Estimates, from a fitted model

# ML-estimated Debye characteristic temperature [K]; ML-estimated atomic volume Ω [Å³]
Na2ZnSi is 314 23.4
Ce0.8Er0.2Mo2Si2C is 410 15.65
As2BaCrSi (I4/mmm) is 250 23.1
PrSnGe is 246 25.1
TaI3 is 120 33.8
FeTe2Co2 is 218 17.85
CeTlCu4 is 246 16.64
CdAg2Br4 is 112 28.4